# Surrogate-model predictions (not first-principles results)

compound  symmetry  case  theory  remark  result
a-Hf–Ti–Al–Zr–O (23.3 at.% Hf, 5.4 at.% Ti, 2.7 at.% Al, 2.4 at.% Zr and 66.2 at.% O)  -  -  ML-r²SCAN+rVV10  a learned potential made the glass  mass density (ρ) 8.03 g/cm3
rhombohedral PdCoO<sub>2</sub> (0001)/cubic LiI (111) stack  -  -  ML-r²SCAN+rVV10 with HSE06 band edges  this method failed a lab check  Φ<sub>Bn</sub> 1.78 eV
CaMn<sub>6</sub>As<sub>4</sub>  P-6m2  -  ML-DFT (r2SCAN)  -  free-carrier plasma frequency 1.78 eV
Tl<sub>2</sub>O<sub>2</sub>(SeO<sub>4</sub>)  C2/c  C interstitial  an ML model of the study of a defect (r²SCAN, against HSE06's band edges)  further charges may be stable  ΔH<sub>f</sub> of the defect at E<sub>F</sub> = E<sub>VBM</sub> + E<sub>g</sub>/2 in its most favorable growth limit 1.16 eV
Mg<sub>3</sub>ZnSe<sub>4</sub>  P-1  neutral Se vacancy defect, Se-rich  ML-DFT (r2SCAN)  -  formation energy E<sub>f</sub> 3.82 eV
MgAl3SnN5  Pmn21  (130) surface  ML-DFT (r2SCAN)  -  γ<sub>surf</sub> 2.12 J m-2
zinc imide (ZnNH)  P6/m  (11-20) surface plane, from the bulk band edges  ML-DFT (r2SCAN)  -  ionization potential 5.02 eV
a-Zn–Sn–Al–Ga–O (22 at.% Zn, 10.2 at.% Sn, 7.2 at.% Al, 3 at.% Ga and 57.6 at.% O)  -  -  ML-r²SCAN+rVV10  a learned potential made the glass  formation energy -1.95 eV/atom
stack of two LiSnP<sub>2</sub>S<sub>6</sub> monolayers  -  -  ML-r²SCAN+rVV10  this method failed a lab check  ideal work of separation 0.241 J m-2
tetragonal ZrO<sub>2</sub> (101)/cubic BeS (110)  -  -  ML-r²SCAN+rVV10  this method failed a lab check  work of separation W<sub>sep</sub> 1.46 J m-2
SiPSe  P21/c  Sb on Se's site  ML-hybrid DFT (HSE06)  further charges may be stable  (−/0) charge transition level above the VBM 1.58 eV
a-Hf–Zr–O–N (18.8 at.% Hf, 15.4 at.% Zr, 60.5 at.% O and 5.3 at.% N)  -  -  ML-r²SCAN+rVV10  a learned potential made the glass  formation energy -3.52 eV/atom
Al<sub>2</sub>PoS<sub>4</sub>  I4/m  at 300 K  ML-DFT (r2SCAN)  -  κ<sub>lat</sub> without phonon-isotope scattering 6.0 W/(m K)
Mg<sub>6</sub>Al<sub>2</sub>ZnAg<sub>15</sub>  P2/c  -  ML-hybrid DFT (HSE06)  -  predicted VBM–CBM gap 0.00 eV
Cs<sub>2</sub>Ca<sub>5</sub>HF<sub>11</sub>  P2/c  -  ML-DFT (r2SCAN)  -  modulus of elasticity in shear 25.4 GPa
amorphous Sb33Ge16S51  -  -  ML-hybrid DFT (HSE06)  a learned potential made the glass  predicted E<sub>gap</sub> (excl. tail states) 2.00 eV